| compound | symmetry | system | theory | E_surf [J/m^2] |
|---|---|---|---|---|
| Cs3TlSe3 | C2/m | (001) surface | ML-r2SCAN+rVV10 | 0.24 |